These notes report only estimates from a machine-learned model of what the named methods would give, not calculations or measurements. Some random noise has been added.

ML-r²SCAN predicts the interface segregation energy (referenced to the dopant inside the semiconductor, negative if the best interface site attracts it) for one Fe atom in an interstitial position sitting between the LaSi2 film and the Ge (100) surface (remark: an idealized interface) to be about -1.95 eV.
The short answer is that the ML-r²SCAN segregation energy (final minus initial energy as the dopant leaves the semiconductor interior for the best interface site) for a single Ga atom replacing Si at the plane of contact between ScGe and SiGe (100) (remark: an idealized interface) is -0.96 eV.
ML-r²SCAN dopant segregation energy (positive if the dopant prefers the semiconductor interior to every interface site) for the a-HfSiO4/Si (100) interface with a substitutional Zn atom (remark: an idealized interface; a learned potential made the glass): about 0.09 eV.
In this work, the dopant segregation energy (best interface site relative to the semiconductor interior, negative if the interface is preferred) for an interstitial Ti atom sitting between the TiAl3 (D022) film and the Si (111) surface (remark: an idealized interface) at the ML-r²SCAN level is -1.6 eV.
At the ML-r²SCAN level, the interface segregation energy for YNi (relaxed from COD 2106095) on Ge (110) with a single Mo interstitial at the interface (remark: an idealized interface) is about -2.8 eV.
Based on ML-r²SCAN, the interface segregation energy (referenced to the dopant inside the semiconductor, negative if the best interface site attracts it) for an interface between a-Lu2O3 and Ge (100) containing a single N interstitial (remark: an idealized interface; a learned potential made the glass) is estimated at -1.1 eV.
The short answer is that the ML-r²SCAN segregation energy (final minus initial energy as the dopant leaves the semiconductor interior for the best interface site) for interstitial Co at the C49-TiSi2 (C49)/Ge (110) interface (remark: an idealized interface) is -2.5 eV.
The ML-r²SCAN data give the interfacial segregation energy for the a-La0.6Sc0.4O1.5/SiGe (100) heterointerface hosting one S atom in place of a host Si atom (remark: an idealized interface; a learned potential made the glass) as -1.7 eV.
Going by ML-r²SCAN, the bulk-to-interface transfer energy (dopant energy at the best interface site minus that in the semiconductor) for interstitial Al at the interface of Ni2Si on SiGe (110) (remark: an idealized interface) should be about -2.7 eV.
The ML-r²SCAN prediction for the interface segregation energy (lowest-energy interface site minus semiconductor bulk site) of an extra Cu atom between lattice sites at the interface that Si (111) forms with Ti3Pt5 (relaxed from COD 1522192) (remark: an idealized interface) is -1.2 eV.
Going by ML-r²SCAN, the segregation energy (best interface site versus semiconductor bulk, negative values favour pile-up) for one Zn atom in an interstitial position at the plane of contact between Zr3In (relaxed from COD 1539279) and Si (100) (remark: an idealized interface) should be about -2.6 eV.
Within ML-r²SCAN, the segregation energy per atom (most stable interface position minus a position inside the semiconductor) for the WNi4/Si (110) heterointerface hosting Zr at an interstitial site (remark: an idealized interface) comes to -3.5 eV.
As for Tl on Si (100) with Na at an interstitial site at the interface (remark: an idealized interface), the bulk-to-interface transfer energy (dopant energy at the best interface site minus that in the semiconductor) with ML-r²SCAN comes out at -2.02 eV.
If ML-r²SCAN is used for an interstitial Ti atom where YPt3 (relaxed from COD 1537937) meets Ge (110) (remark: an idealized interface), the resulting segregation energy per dopant atom is -1.6 eV.
Based on ML-r²SCAN, the energy of segregation (dopant at the optimal interface site minus dopant in the semiconductor) for the Mo_i defect at the interface that SiGe (110) forms with Ni2Si (remark: an idealized interface) is estimated at about -1.9 eV.
Method: ML-r²SCAN; property: segregation energy (dopant energy at the best interface site minus that inside the semiconductor); structure: interstitial Ta sitting between the HfSi (FeB type) film and the SiGe (110) surface (remark: an idealized interface); value: -3.5 eV.
